RuAl (110) bonded to N-terminated tungsten carbide-type TaN (0001); ML-r2SCAN+rVV10 (remark: this method failed a lab check); ideal work of separation (W_sep): 4.2 J/m^2
Ga4PbTe7 in P-3m1; ML-r2SCAN and r2SCAN+rVV10; ε∞: 10
Ba2BiNbO11Y4 in P-1; ML-r2SCAN meta-GGA; static εr: 25
AlGe in Pbca, Ga on Ge's site, in the growth that favours it most; ML-r2SCAN with HSE06 band edges (remark: further charges may be stable); formation energy for EF in the middle of the band gap: 0.3 eV
Ag5SbTe4 in Cmc21, (110) surface; ML-r2SCAN+rVV10; surface energy γ: 0.3 J/m^2
GaPbPt5 in P-62m, (0001) surface; ML-r2SCAN meta-GGA; energy of hydrogen adsorption with the regularized-restored SCAN (r²SCAN) functional: -0.7 eV
Sc7In3Mo3N3 in I4/mmm, (001) surface; ML-r2SCAN meta-GGA; surface energy γ: 0.9 J/m^2
non-crystalline Sb0.11Te0.5Se0.39; an ML model of a learned potential; mass per unit volume: 5.4 g cm⁻³
CoAl (110) bonded to Mo2C (101); ML-r2SCAN+rVV10 (remark: this method failed a lab check); ideal work of separation (W_sep): 3.7 J/m^2
Ag (100) contact to WSe2 monolayer; ML-r2SCAN+rVV10 with HSE06 band edges (remark: this method failed a lab check); Schottky barrier to the conduction band: 0.6 eV
Cs9SbTe3 in Pm-3m; ML-r2SCAN+rVV10 (remark: without LO-TO splitting); highest phonon wavenumber at q = 0 (without LO–TO splitting): 113 1/cm
BeHg2Te4Zn in I-42m; ML-r2SCAN and r2SCAN+rVV10; ε∞: 10